Rough figures, taken from calculations and perturbed at random

{"compound": "HfO2", "space_group": "Pca21", "system": "Zr_Hf-O_i pair", "method": "approximate HSE", "remark": "the host may rearrange around Zr_Hf–O_i(+2); the host may rearrange around O_i(+2)", "association energy ((Zr_Hf–O_i)^{••} from Zr_Hf^{×} + O_i^{••}, > 0 is attractive) [eV]": -0.37}